Output of a DFT surrogate for possibly hypothetical materials:

According to ML-r²SCAN, EuRh2B2N [I4/mmm] has an interband contribution to ε2 at 3 eV of 11.8.